Approximate values: calculated results with some random noise added.

Result for a Cr(110) [Im-3m] contact to As₂Te₃(001) [C2/m] (remark: this method failed a lab check: a barrier's change between two metals on one substrate), approximate r2SCAN+rVV10 with HSE06 band edges level, electron barrier: -0.4 eV.
For an Al dopant on an Y site next to a Hf dopant on an Y site (Al_Y–Hf_Y) in cubic yttria, we find the approximate HSE06 binding energy (positive if they attract) (between neutral defects) to be about 0.38 eV.
The binding energy (positive if they attract) (between neutral defects) that approximate HSE06 assigns to an Al dopant on a Ti site next to an O monovacancy (Al_Ti–V_O) in antiferrodistortive STO (remark: sensitive to the host's soft mode; the perfect host can distort, which the reference lacks) is 2.98 eV.
Within the approximate HSE06 approximation, the binding energy (positive if they attract) (between neutral defects) for a Sc dopant on a Si site next to a Ti dopant on a Si site (Sc_Si–Ti_Si) in 4H-silicon carbide takes the value about 0.80 eV.
For Pd migration by the interstitial mechanism in WS2 (P63/mmc, bulk 2H, charge 0), the migration barrier (within the (0 0 1) plane) expected from approximate r2SCAN is 0.83 eV.
System: Sb in place of As at the interface of Al0.25Ga0.75As on GaAs(001) (1.56×10¹⁴ per cm²); functional: approximate r2SCAN; energy relative to the main interface site (in place of As, in the interior of GaAs): 0.02 eV.
For reference, the approximate HSE06+SOC shift of the electron barrier for sample 1 of the contact of amorphous Co₀.₅₀Si₀.₅₀ on silicon with Si replaced by Al at plane 4, site 1 (4 Si neighbours) is 0.44 eV.
For Ta-vacancy-assisted migration of Ta-site Cr in WC-type tantalum nitride, the migration barrier (within the (0 0 1) plane) expected from approximate r2SCAN is 3.50 eV.
The approximate r2SCAN with HSE06 band edges number for the electron barrier of WIr₃/AlGaN₂(0001) (remark: this method failed its lab check) is 1.95 eV.
